Estimates, from a fitted model

# ML-estimated compression modulus [GPa]; ML-estimated formation enthalpy [eV atom⁻¹]
SrNiSn₂O₆ = 150 -2.11
CsNbGe3O9 = 66 -2.20
NaCr(ZrO₃)₂ = 160 -3.14
Rb₄Ti₃P₂₇ = 29 -0.44
Cs2GaSiO5 = 47 -2.52
Y₈Te = 45 -0.41
CoEuGa₃ = 71 -0.51
Zn₂Mo₃N = 230 -0.22
EuAg₄AsSeS₅ = 49 -0.56
TiPdIn = 130 -0.54
GaBrO = 29 -1.71
CaCu₃Si₄O₁₂ = 150 -2.51
OsH2O4 = 35 -1.01
Mg3Zr = 52 -0.06
Ni3W3O = 320 -0.37
Zn₀.₂₅Mo₀.₇₅Se₁.₇Te₀.₃₂ = 56 -0.57
MgAg₂SO₅ = 70 -1.52
Nd2Ge2O7 (Fd-3m) = 210 -2.93
SbSe = 40 -0.23
Ti3Si0.29Sn0.71C2 = 170 -0.87
MnCu₂O₄ = 130 -1.24
SiB₀.₀₁₅H₀.₂₀₃₄C₀.₈₁₃₆ (P6₃mc, #186) = 120 -0.21
CoAlAg₂ = 130 -0.05
CsSc₃ = 20 -0.02
PTe₁.₄Na₀.₆ = 21 -0.33
ordered GeTe₀.₈S₀.₂ = 37 -0.23
HfAl₆Ru = 120 -0.48
Zr3PbSi = 110 -0.72
Sc2Zr2O7 = 180 -3.79
MnNiAl = 100 -0.40
NClO₃ = 10 -0.08
Li4Al2Si9Pb3O26 = 80 -2.79